Estimates from a network trained on simulations for materials that may not exist.

ML-r2SCAN meta-GGA predicts that crystalline Au₃Cu/amorphous HfO₂ (remark: a learned potential made the glass) has a W_sep (unrelaxed) of 0.60 J/m2.